Calculated results with some random noise added

We ran approximate HSE06 on a complex of Hf-site Si and Hf-site Ti in polar orthorhombic HfO2 (Pca21) and found that its ε(2-/1-) − Ev is 5.35 eV.
When a complex of Zr-site Ge and Zr-site Nb in m-ZrO2 is calculated with approximate HSE06, the ε(2-/1-) − Ev is 4.3 eV.
When a complex of O-site C and Si-site Zr in α-quartz SiO2 is calculated with approximate HSE06 (remark: C_O–Zr_Si(+4) has rearranged away from the named sites; C_O–Zr_Si(+4) may not be converged; C_O–Zr_Si(+3) has rearranged away from the named sites; C_O–Zr_Si(+3) may not be converged; the host may rearrange around C_O–Zr_Si(+4); a lower state of C_O–Zr_Si(+4) may be missing), the ε(3+/4+) − Ev is 0.39 eV.
We ran approximate HSE06 on a complex of Zn-site Al and Zn-site In in ZnSe and found that its ε(0/2+) − Ev is 2.28 eV.
When a complex of O-site N and Sc-site Zr in bixbyite Sc2O3 is calculated with approximate HSE06, the ε(1+/2+) − Ev is 1.47 eV.
We ran approximate HSE06 on La on Hf's site next to N on O's site in HfZrO4 (Pc) (an ordered alloy) and found that its ε(0/2+) − Ev is 2.03 eV.
When a complex of Si-site Ge and Si-site Mg in 4H-SiC is calculated with approximate HSE06, the ε(0/1+) − Ev is -0.01 eV.
When a complex of interstitial N and interstitial N in AlN is calculated with approximate HSE06 (remark: the host may rearrange around N_i–N_i(-4); N_i–N_i(-4) may not be converged; N_i–N_i(-6) is lower with its parts further apart; the host may rearrange around N_i–N_i(-6); N_i–N_i(-6) may not be converged; at or just beyond a band edge in HSE06), the ε(6-/4-) − Ev is 6.37 eV.
When N on Ge's site next to interstitial O in diamond-cubic Ge (Fd-3m) is calculated with approximate HSE06, the ε(0/1+) − Ev is 0.34 eV.
When N on O's site next to a vacancy of O in rutile SnO2 (P42/mnm) is calculated with approximate HSE06 (remark: at or just beyond a band edge in HSE06), the ε(1-/1+) − Ev is 2.78 eV.
We ran approximate HSE06 on a vacancy of O next to interstitial H in wurtzite ZnO (P63mc) (remark: the atom fills the vacancy) and found that its ε(1+/3+) − Ev is 1.16 eV.
We ran approximate HSE06 on a complex of O-site C and Al-site Ga in α-Al2O3 (R-3c) and found that its ε(2+/3+) − Ev is 2.25 eV.
When a complex of Hf-site Ti and a vacancy on the Hf sublattice in HfSiO4 (I41/amd) is calculated with approximate HSE06 (remark: Ti_Hf–v_Hf(-4) may not be converged; Ti_Hf–v_Hf(-5) may not be converged), the ε(5-/4-) − Ev is 6.11 eV.
When a complex of Si on the N site and a vacancy on the N sublattice in β-Si3N4 is calculated with approximate HSE06 (remark: Si_N–v_N(-4) may not be converged; at or just beyond a band edge in HSE06), the ε(4-/3-) − Ev is 5.44 eV.
We ran approximate HSE06 on Cl on O's site next to Zn on Ga's site in beta-Ga2O3 (C2/m) and found that its ε(0/1+) − Ev is 0.88 eV.
When Te-site Cl in ZnTe is calculated with approximate HSE06 (remark: the host may rearrange around Cl_Te(-1)), the ε(1-/1+) − Ev is 2.24 eV.